Learned estimates of DFT results for known or invented materials (not calculations):

ML-DFT-PBEsol predicts that Y2Ni3PdP4 (P-4m2) has a modulus of rigidity (G) of 64 GPa.

ML-DFT-r2SCAN gives ScZr2N3 (Immm) a modulus of rigidity (G) of 174 GPa.

ML-DFT-r2SCAN gives LiN3·H2O (P63/mcm) a modulus of rigidity (G) of 17.8 GPa.

ML-r²SCAN+rVV10 predicts that LaBi5 (R-3) has a modulus of rigidity (G) of 12.5 GPa.

ML-DFT-r2SCAN gives MnFe3Co3CuNi8Ge8 (P4mm) a modulus of rigidity (G) of 57 GPa.

ML-DFT-r2SCAN predicts that Ru4Mg2O (I4/mmm) has a modulus of rigidity (G) of 91 GPa.

ML-DFT-r2SCAN gives Ge5Si11 (Cm) a modulus of rigidity (G) of 65 GPa.

ML-r²SCAN+rVV10 gives Th2InSb (R-3m) a modulus of rigidity (G) of 29.0 GPa.